Approximate values from a learned model (not calculations):

ML-r2SCAN+rVV10 run on Al5C3N (0001)/xenon (100) interface (remark: this method failed a lab check) finished: work of separation = 0.15 J/m²
ML-r2SCAN run on Ga3Ir2Mg2 (space group #12) finished: shear modulus = 50 GPa